Wherever a method is named below, the value is a machine-learned estimate of what it would give, not a calculation or measurement. Some random noise has been added.

Result for Ge at a site normally held by Si at the buried interface of TaS2-covered Si(001) (remark: an idealized interface), estimated r2SCAN level, interfacial segregation energy: 0.10 eV.
Q: What is the estimated r2SCAN segregation energy (minimum dopant energy over interface sites minus its energy within the semiconductor) for the VN/Si(111) heterointerface hosting F at an interstitial site (remark: an idealized interface)? A: -1.3 eV.
For the Be-on-Si substitution at the plane of contact between Al and Si(110) (remark: an idealized interface), we find the estimated r2SCAN dopant segregation energy (positive if the dopant prefers the semiconductor interior to every interface site) to be -1.8 eV.
This section concerns the Fe_i defect at an interface site in the PdIn/Ge(001) stack (remark: an idealized interface), whose segregation energy (best interface site versus semiconductor bulk, negative values favour pile-up) in estimated r2SCAN is -2.1 eV.
